Estimates, from a fitted model

# ML-estimated longitudinal sound speed [km/s]; ML-estimated volume per atom V₀ [Å³/atom]
ordered CsCl0.5I0.5 2.44 41.4
Ag2Cs2Te4Ti 2.48 35.0
La0.743Fe1.64Co2.36Sb12 4.52 22.5
CrSbTe3 2.96 28.1